Compound & Method & Remark & Result \\
\hline
LuSi contact on CdZnTe$_2$ (001) & ML-DFT (r2SCAN) & - & specific interface energy γ$_i$ 0.02 J m-2 \\
amorphous Al60Ti24Hf16 oxide & ML-DFT (r2SCAN) & a learned potential made the glass & dielectric constant κ (static) 14.2 \\